compound & space group & method & CBM effective mass [m0] \\
\hline
Mg3(PO4)2·8H2O & C2/m, no. 12 & ML-r²SCAN+rVV10 & 0.50 \\
O3Se3Sn2Zr2 & R-3, no. 148 & ML-r²SCAN+rVV10 & 0.86 \\
Br4Cs2I2W & I4/mmm, no. 139 & ML-r²SCAN+rVV10 & 3.1 \\
CdBi2Se4 & C2/m & ML-r²SCAN+rVV10 & 0.232 \\